Values estimated by a neural network (not first-principles results)

We ran ML-DFT (r2SCAN) on Cd2H34C15N6O19 (space group R-3) and found that its r2SCAN gap without SOC is 4.78 eV. When Mg2RuSi (space group P63/mmc) is calculated with ML-DFT (r2SCAN), the minimum plasma frequency is 3.37 eV. We ran ML-DFT (r2SCAN) on Tb6Nd4Cu2Si15Ni3 (space group P4/nmm) and found that its interband imaginary permittivity ε″ at 0.75 eV is 36.1. When PtOF2 (space group Pnna) is calculated with ML-DFT (r2SCAN), the estimated lowest direct bandgap is 1.10 eV. When SnHf3As4 (space group I4/mmm) is calculated with ML-DFT (r2SCAN), the DOS at EF is 0.351 per eV per atom. When PrRe4Al2 (space group Cmmm) is calculated with ML-DFT (r2SCAN), the T_lum (film thickness 10 nm) is 20.2 %. We ran ML-r2SCAN+rVV10 shifted to the HSE06 gap on Ac2CdBr8 (space group C2/m) and found that its Abbe number is 26.3. We ran ML-DFT (r2SCAN) on NaZr2N3 (space group Cmcm) and found that its electron effective mass along c is 0.37 m0.